Surrogate-model predictions

a CrB4(100)/LiCoO2(0001) stack was studied in estimated r2SCAN+rVV10 (remark: this method failed a lab check: work of separation), where its work of separation equals 2.3 J/m².
an Au(110)/BaZnF4(010) stack was studied in estimated r2SCAN+rVV10 (remark: this method failed a lab check: work of separation), where its work of separation equals 0.5 J/m².
a KMgF3(100)/Bi2TeO5(100) stack was studied in estimated r2SCAN+rVV10, where its work of separation equals 0.7 J/m².
Cd(0001) on CaCO3(10−14) (calcite structure) was studied in estimated r2SCAN+rVV10 (remark: this method failed a lab check: a work of adhesion's change between two substrates), where its work of separation equals 0.4 J/m².
I4/mcm Mo5Si3(101) on Pm-3m ScPd3(111) was studied in estimated r2SCAN+rVV10, where its work of separation equals 3.7 J/m².
a TaIr3(110)/hexagonal YSi2(10-10) stack was studied in estimated r2SCAN+rVV10, where its work of separation equals 4.8 J/m².
Within estimated r2SCAN+rVV10, a CuAu3(111)/MoN(11-20) stack is found to have a work of separation of 2.6 J/m².
Within estimated r2SCAN+rVV10, an YRh2(110)/ferroelectric orthorhombic HfO2(100) stack (remark: this method failed a lab check: work of separation) is found to have a work of separation of 2 J/m².
Within estimated r2SCAN+rVV10, an In(101)/Na(110) stack is found to have a work of separation of 0.9 J/m².
Within estimated r2SCAN+rVV10, a Ni(100)/VB2(10-11) stack is found to have a work of separation of 4.3 J/m².
an YN(100)/RbCl(100) stack was studied in estimated r2SCAN+rVV10, where its work of separation equals 0.3 J/m².
Within estimated r2SCAN+rVV10, a LuPd(100)/Hf(10-10) stack is found to have a work of separation of 3.6 J/m².
a La2BiO2(101)/Hf5Te4(110) stack was studied in estimated r2SCAN+rVV10, where its work of separation equals 1.1 J/m².
Within estimated r2SCAN+rVV10, a cubic La(111)/AlInP2(112) [zincblende (110)] stack (remark: this method failed a lab check: work of separation) is found to have a work of separation of 2.1 J/m².
a La2GeI2(0001)/InGaZnO4(11-20) stack was studied in estimated r2SCAN+rVV10, where its work of separation equals 0.3 J/m².
Within estimated r2SCAN+rVV10, an YB4(100)/TlInSe2(100) stack (remark: this method failed a lab check: work of separation) is found to have a work of separation of 1.3 J/m².
Within estimated r2SCAN+rVV10, a TiRu(110)/CuAlS2(101) stack (remark: this method failed a lab check: work of separation) is found to have a work of separation of 2.2 J/m².
a TaB(010)/NbAs2(20-1) stack was studied in estimated r2SCAN+rVV10, where its work of separation equals 3.9 J/m².
a SnO(001)/CaP(10-10) stack was studied in estimated r2SCAN+rVV10, where its work of separation equals 0.6 J/m².
a Sr(001) coating on SiO2(101) (α-cristobalite type) was studied in estimated r2SCAN+rVV10 (remark: this method failed a lab check: a work of adhesion's change between two substrates), where its work of separation equals 0.3 J/m².
Within estimated r2SCAN+rVV10, Fm-3m Ni(111) on Ibam Ba2ZnSb2(110) (remark: this method failed a lab check: work of separation) is found to have a work of separation of 1.2 J/m².
a Tb(0001)/SrTl(111) stack was studied in estimated r2SCAN+rVV10, where its work of separation equals 2 J/m².
a TiAl(101) coating on K-terminated cubic perovskite-type KMgF3(001) was studied in estimated r2SCAN+rVV10 (remark: this method failed a lab check: a work of adhesion's change between two substrates), where its work of separation equals 0.4 J/m².
an YPt2(100)/ZnTe(100) stack was studied in estimated r2SCAN+rVV10 (remark: this method failed a lab check: work of separation), where its work of separation equals 1.6 J/m².
an Ag(111)/Nd2O2S(0001) stack was studied in estimated r2SCAN+rVV10 (remark: this method failed a lab check: work of separation), where its work of separation equals 0.8 J/m².
Fm-3m HfN(100) on R3m MoS2(0001) was studied in estimated r2SCAN+rVV10 (remark: this method failed a lab check: work of separation), where its work of separation equals 1.2 J/m².
R-3m Bi(01-12) on Fm-3m PtSn2(110) was studied in estimated r2SCAN+rVV10, where its work of separation equals 0.9 J/m².
a HfRu(100)/CdF2(111) stack was studied in estimated r2SCAN+rVV10 (remark: this method failed a lab check: work of separation), where its work of separation equals 3 J/m².
Within estimated r2SCAN+rVV10, Pnma Pd3B(110) on I4/mmm In(110) is found to have a work of separation of 2.7 J/m².
Within estimated r2SCAN+rVV10, a LuIr2(100)/CuSe2(010) stack is found to have a work of separation of 3.1 J/m².
Within estimated r2SCAN+rVV10, a TaNi3(010)/MnPt(110) stack is found to have a work of separation of 4.3 J/m².
F-43m AgI(100) on I-42d CuInTe2(001) was studied in estimated r2SCAN+rVV10, where its work of separation equals 1.2 J/m².